Machine-learning estimates for real and hypothetical materials:

1. amorphous Ti72Hf28 oxide: ML-r²SCAN (remark: a learned potential made the glass) low-frequency dielectric constant 27.0
2. amorphous Zr45Al33Sc22 oxide: ML-r²SCAN (remark: a learned potential made the glass) low-frequency dielectric constant 18.1
3. a-Ge27Sb23Se25Te25: ML-r²SCAN (remark: a learned potential made the glass) low-frequency dielectric constant 31.2
4. a-Hf0.74Y0.15Mg0.11O1.815: ML-r²SCAN (remark: a learned potential made the glass) low-frequency dielectric constant 18.7
5. a-B0.46Si0.3K0.16Al0.08O1.49: ML-r²SCAN (remark: a learned potential made the glass) low-frequency dielectric constant 4.79
6. a-Al0.86Pb0.14O1.43: ML-r²SCAN (remark: a learned potential made the glass) low-frequency dielectric constant 10.1
7. a-As19Mo22Te59: ML-r²SCAN (remark: a learned potential made the glass) low-frequency dielectric constant 20.5
8. a-As20Ge51Se29: ML-r²SCAN (remark: a learned potential made the glass) low-frequency dielectric constant 20.5
9. a-HfZnOxNy (Hf:Zn = 91:9, O:N = 78:22): ML-r²SCAN (remark: a learned potential made the glass) low-frequency dielectric constant 21.7
10. a-Hf0.75Ta0.2Si0.05O2.1: ML-r²SCAN (remark: a learned potential made the glass) low-frequency dielectric constant 18.1
11. a-SiCaWNbOxNy (Si:Ca:W:Nb = 59:23:10:8, O:N = 72:28): ML-r²SCAN (remark: a learned potential made the glass) low-frequency dielectric constant 9.4
12. a-K8S45Se47: ML-r²SCAN (remark: a learned potential made the glass) low-frequency dielectric constant 7.25
13. a-Sn0.6In0.2Si0.13Zn0.07O1.83: ML-r²SCAN (remark: a learned potential made the glass) low-frequency dielectric constant 13.5
14. amorphous Hf73La27 oxynitride with 39% N: ML-r²SCAN (remark: a learned potential made the glass) low-frequency dielectric constant 24.2
15. a-Ag38Ba46Sb5Te11: ML-r²SCAN (remark: a learned potential made the glass) low-frequency dielectric constant 18.8
16. amorphous Ti67W25Ta8 oxide: ML-r²SCAN (remark: a learned potential made the glass) low-frequency dielectric constant 22.3